Estimated by a model fitted to DFT

| Crystal | Symmetry | Case | Theory | Result |
|---|---|---|---|---|
| β-Si3N4 | P6_3/m | nearest-neighbor Si_N–Na_i pair | surrogate HSE06 | pairing energy (positive = bound) for (Si_N-Na_i)⁻² formed from Si_N⁻¹ + Na_i⁻¹ 0.62 eV |
| ZrSiO4 | I41/amd | Mn on Si's site next to Sc on Si's site | ML-HSE06 | pairing energy (positive = bound) for neutral defects 1.58 eV |